Machine-learning estimates

Formula	Space group	Method	Predicted bandgap [eV]
tetragonal strontium yttrium copper oxide (Sr2YCu3O6)	P4/mmm	ML-GW (G0W0 from r2SCAN)	1.7
trigonal CsAsWS4	P3m1	ML-HSE	1.9
trigonal lithium americium antimonide (Li3AmSb2)	P-3m1	ML-HSE	0.0
trigonal BNbTeO6	P-31c	ML-HSE	2.7
RbGa2AlF8	Cmme	ML-HSE	5.5
orthorhombic barium indium phosphide (Ba3InP3)	Pnma	an ML model of an optimally tuned hybrid with spin-orbit coupling	1.4
BeCoMo2IrRuS12	P21	ML-HSE	1.0
rhombohedral gold indium selenide (AuInSe2)	R3	ML-DD-r2SCANH with spin-orbit coupling	2.4